Sn4Se3 in P63/m by ML-r²SCAN+rVV10 → mean κ_lat at room temperature with no phonon–isotope scattering (r2SCAN phonon BTE) 0.9 W/m-K
BaPbMn2(BO3)4 in R-3, temperature: 300 by ML-DFT-r2SCAN → mean κ_lat at room temperature with no phonon–isotope scattering (r2SCAN phonon BTE) 3.0 W/m-K
Sn3Ir2Te3 in R-3 by ML-r²SCAN+rVV10 → mean κ_lat at room temperature with no phonon–isotope scattering (r2SCAN phonon BTE) 8 W/m-K
Zn2InPTe2 in Imm2, at 300 K by ML-DFT-r2SCAN → isotope-pure lattice thermal conductivity (LTC) 12 W/m-K
TiGe53 in F-43m by ML-DFT-r2SCAN → mean κ_lat at room temperature with no phonon–isotope scattering (r2SCAN phonon BTE) 30 W/m-K
K2Ni3S4 in P63/mmc, 300 K by ML-r²SCAN+rVV10 → isotope-pure lattice thermal conductivity (LTC) 3 W/m-K
Cs3YGe4 in Pmmn, 300 K by ML-DFT-r2SCAN → isotope-pure lattice thermal conductivity (LTC) 0.5 W/m-K
Na2BeSiSe4 in C2 by ML-DFT-r2SCAN → mean κ_lat at room temperature with no phonon–isotope scattering (r2SCAN phonon BTE) 0.8 W/m-K
C22H29BO4 in P1, temperature: 300 by ML-DFT-r2SCAN → mean κ_lat at room temperature with no phonon–isotope scattering (r2SCAN phonon BTE) 1.2 W/m-K
BaVO3Cl in Pnma, at 300 K by ML-DFT-r2SCAN → isotope-pure lattice thermal conductivity (LTC) 2.3 W/m-K
La2AgP2O in C2/m by ML-DFT-r2SCAN → mean κ_lat at room temperature with no phonon–isotope scattering (r2SCAN phonon BTE) 2.8 W/m-K
Sc3FeO6 in Cmc21 by ML-DFT-r2SCAN → mean κ_lat at room temperature with no phonon–isotope scattering (r2SCAN phonon BTE) 4 W/m-K